Approximate values: calculated results with some random noise added.

With the approximate HSE06 functional, the interface segregation energy with respect to a bulk-like site in GaSb for Te in place of Sb at the interface of InAs on GaSb(001) (1.33×10¹⁴ per cm²) works out to about -0.06 eV.
For reference, the approximate r²SCAN interface segregation energy with respect to a bulk-like site in GaN for interfacial Ge occupying Al or Ga lattice sites in the Al₀.₂₅Ga₀.₇₅N/GaN(0001) heterostructure (0.95 x 10^14 cm^-2) is 0.06 eV.
For the Ge/Si(111) heterojunction with Tl on an interfacial Ge or Si site (1.95 x 10^14 cm^-2), the interface segregation energy E_seg with respect to bulk Si at the approximate r²SCAN level of theory is about -0.33 eV.
Approximate r²SCAN | an interfacial C_Ge or C_Si defect in the Si₀.₅Ge₀.₅/Si(110) heterostructure (0.6 x 10^14 cm^-2) (remark: the alloy is an ordered stand-in) | interface segregation energy with respect to a bulk-like site in Si₀.₅Ge₀.₅ | -0.13 eV
For an interstitial F atom at the Si₀.₅Ge₀.₅-on-Ge(001) interface (0.78 x 10^14 cm^-2) (remark: the alloy is an ordered stand-in), approximate r²SCAN gives the interface segregation energy E_seg with respect to bulk Ge as -0.22 eV.
In the case of interfacial Zn occupying Al or Ga lattice sites in the AlAs/GaAs(001) heterostructure (1.56 x 10^14 cm^-2), the interface segregation energy with respect to a bulk-like site in AlAs from approximate r²SCAN is -0.2 eV.
Entry for an interfacial Al_Ge or Al_Si defect in the Si₀.₅Ge₀.₅/Si(111) heterostructure (1.95 x 10^14 cm^-2) (remark: the alloy is an ordered stand-in): approximate HSE06 interface segregation energy with respect to a bulk-like site in Si₀.₅Ge₀.₅ = 0.0 eV.
We consider an interstitial Li atom at the Si₀.₅Ge₀.₅-on-Si(111) interface (0.65 x 10^14 cm^-2) (remark: the alloy is an ordered stand-in), for which the approximate r²SCAN interface segregation energy E_seg with respect to bulk Si is about 0.0 eV.
For the interface segregation energy with respect to a bulk-like site in GaAs for Bi incorporated on the As sublattice at the AlAs-on-GaAs(001) interface (1.56 x 10^14 cm^-2), the approximate r²SCAN value is -0.1 eV.
